P4/nmm PrOI(001) on R-3m CsICl2(12-32); ML-r²SCAN+rVV10 (remark: this method failed a lab check); work of separation: 0.17 J/m^2
CaSnAsP (space group Cc, no. 9), temperature: 300; ML-r²SCAN+rVV10; direction-averaged phonon thermal conductivity of the isotopically pure crystal at 300 K from the Boltzmann transport equation with r2SCAN: 1.50 W/(m·K)
AlTi2O4N (space group Cmcm); ML-HSE06, on the structure from r²SCAN; electronic contribution to the relative permittivity at the HSE06 level: 4.96
crystalline VN/a-HfSiO4 interface, interfacial oxygen 2 nm⁻²; ML-DFT-r2SCAN (remark: a learned potential made the glass; this method failed a lab check); effective work function (EWF): 5.06 eV
Cu3Al5As2Se6 (space group Cmcm); ML-DFT-HSE06; electronic part of the relative permittivity (εel): 6.63
Ag(111)/scheelite-structured CaMoO4(001); ML-r²SCAN+rVV10 (remark: this method failed a lab check); work of separation: 0.48 J/m^2
KTaO3/CaTi0.5Hf0.5O3 heterojunction on a (001) LaGaO3 substrate; an ML model of a dielectric-dependent hybrid + SOC (remark: this method failed a lab check); conduction band offset ΔEc (positive if lower in KTaO3): 1.14 eV
cubic Ni(100)/cubic CdS(111)A interface; ML-r²SCAN+rVV10 with HSE06 band edges (remark: this method failed a lab check); electron barrier height: 0.49 eV